Learned estimates of DFT results for real and hypothetical materials:

Calculations on a tetragonal Cu2ZnGeS4(110)/hexagonal NbSe2(0001) stack with ML-r2SCAN+rVV10 (remark: this method failed a lab check) yield a work of separation per unit area of 0.4 J m-2.
Calculations on the (210) surface plane of Ge$_2$La (Pnma) with an ML model of the study of adsorption in HSE06+D4 (starting from r2SCAN's structures) yield a H adsorption energy (HSE06+D4) of -0.1 eV.